Surrogate-model predictions for real and hypothetical materials.

AlPtY (Imma), (0 1 3) surface plane by ML-r2SCAN → E_surf 1.49 J m-2
Bi2La3Mn2Se14Y3 (P63) by ML-r²SCAN+rVV10 → effective mass of electrons 1.45 m₀
glassy (TiO2)0.63(Ta2O5)0.185(Nb2O5)0.185 by ML-r²SCAN+rVV10 (remark: a learned potential made the glass) → tensile modulus 95 GPa
Ia-3 AgSbF6(100) on Fd-3m C(111) by ML-r²SCAN+rVV10 with HSE06 band edges → ΔEv (AgSbF6 relative to C) 0.04 eV
Al2GaKP4Sn (P3m1) by ML-r²SCAN+rVV10 → mean κ_lat at room temperature with no phonon–isotope scattering (r2SCAN phonon BTE) 11.3 W/(m K)
Ba2MnO4 (I41/acd) by ML-r²SCAN+U → formation energy per atom -2.62 eV atom⁻¹
AuLaSrZn (P4mm) by ML-r2SCAN → formation energy per atom -0.53 eV atom⁻¹
Ta2C(0001) covered by Ag(001) by ML-r²SCAN+rVV10 (remark: this method failed a lab check) → interfacial cleavage energy 3.27 J m-2
glassy (TiO2)0.883(Nb2O5)0.117 by ML-r²SCAN+rVV10 (remark: a learned potential made the glass) → density (d) 4.11 g/cm^3
PRhSe (P213), germanium-for-selenium substitution (GeSe), in the growth environment that most promotes this defect by ML-r²SCAN with HSE06 band edges (remark: further charges may be stable) → defect formation energy at mid-gap 1.43 eV
NiH2S4O14 (P3), (10-10) surface, from the bulk band edges by ML-r²SCAN+rVV10 → ionisation energy 8.88 eV
In(101)/single-layer GeS contact by ML-r²SCAN+rVV10 with HSE06 band edges (remark: this method failed a lab check) → Schottky barrier to the conduction band 0.81 eV